Neural-network predictions for possibly hypothetical materials (not calculations).

Q: What does ML-r2SCAN+rVV10 give for Ac2H10Ga2Ge4N2O12 in P-1, no. 2?
A: The compressional wave velocity is 4.23 km s⁻¹.

Q: What does ML-r2SCAN give for Be2MgAl in Fm-3m, no. 225?
A: The compressional wave velocity is 8.39 km s⁻¹.

Task: estimate the ML-r2SCAN+rVV10 result for C6H6N4Te2 in P2_1/c, no. 14.
Answer: compressional wave velocity 2.87 km s⁻¹

Task: estimate the ML-r2SCAN+rVV10 result for (H3O)(HI)I in P21/c.
Answer: compressional wave velocity 2.20 km s⁻¹

Q: What does ML-r2SCAN give for La4Al2Cu3Ni3Ge8 in Pm, no. 6?
A: The compressional wave velocity is 4.94 km s⁻¹.

Task: estimate the ML-r2SCAN result for HfTl3 in Pm-3m, no. 221.
Answer: compressional wave velocity 2.64 km s⁻¹

Q: What does ML-r2SCAN give for MgPt6Ag in P4/mmm, no. 123?
A: The compressional wave velocity is 4.18 km s⁻¹.

Task: estimate the ML-r2SCAN+rVV10 result for La4AsP2N in Cmcm, no. 63.
Answer: compressional wave velocity 4.55 km s⁻¹

Task: estimate the ML-r2SCAN result for LaNi2Ge2 in P4/nmm, no. 129.
Answer: compressional wave velocity 4.92 km s⁻¹

Task: estimate the ML-r2SCAN+rVV10 result for NaDyTe2 in R-3m.
Answer: compressional wave velocity 3.30 km s⁻¹

Q: What does ML-r2SCAN give for Pd13S2 in P-1, no. 2?
A: The compressional wave velocity is 4.14 km s⁻¹.

Task: estimate the ML-r2SCAN result for SrLaF5 in P4/mmm, no. 123.
Answer: compressional wave velocity 5.18 km s⁻¹

Task: estimate the ML-r2SCAN result for Sr6Mg24Ta5Mo3Pd3 in P-4m2, no. 115.
Answer: compressional wave velocity 4.45 km s⁻¹

Task: estimate the ML-r2SCAN+U result for Mn3Ac2Hf3O14 in C2/m, no. 12.
Answer: compressional wave velocity 6.07 km s⁻¹

Task: estimate the ML-r2SCAN+rVV10 result for Ag3VSe3O in R3m, no. 160.
Answer: compressional wave velocity 2.81 km s⁻¹

Task: estimate the ML-r2SCAN result for MgWNi4In2 in P4/mmm, no. 123.
Answer: compressional wave velocity 4.82 km s⁻¹

Task: estimate the ML-r2SCAN result for BiSi in P2_13, no. 198.
Answer: compressional wave velocity 3.36 km s⁻¹

Task: estimate the ML-r2SCAN result for PdMn4Ba4 in I4/mmm, no. 139.
Answer: compressional wave velocity 2.71 km s⁻¹

Q: What does ML-r2SCAN give for Sn5Cu4Ge in P4/mmm, no. 123?
A: The compressional wave velocity is 3.69 km s⁻¹.

Q: What does ML-r2SCAN+U give for CaCrAs2O7 in P-1?
A: The compressional wave velocity is 5.58 km s⁻¹.

Task: estimate the ML-r2SCAN result for SrCo2PN in Cmcm, no. 63.
Answer: compressional wave velocity 6.03 km s⁻¹

Q: What does ML-r2SCAN give for ZrIn3 in P2_1/m, no. 11?
A: The compressional wave velocity is 4.15 km s⁻¹.

Q: What does ML-r2SCAN give for HfGe2Mg5 in Immm, no. 71?
A: The compressional wave velocity is 4.94 km s⁻¹.

Q: What does ML-r2SCAN give for BaTe2GaSn in Pmmn, no. 59?
A: The compressional wave velocity is 3.04 km s⁻¹.